1. TlAsPdPbO₇ (C2): ML-r²SCAN shifted to the HSE06 gap absorption threshold for vertical transitions at α = 1 μm⁻¹ 2.22 eV